# A fitted model's guesses for materials that may not exist

When LuMo2O10Tm2 (space group P1) is calculated with ML-r²SCAN+U and HSE06, the εs is 19.
When C3Cr2O12 (space group Pbcn) is calculated with ML-HSE06, the εs is 7.
When Ca2La2O5 (space group Cmce) is calculated with ML-HSE06, the εs is 32.
When Cs4VSe4 (space group P-43n) is calculated with ML-r²SCAN, the εs is 8.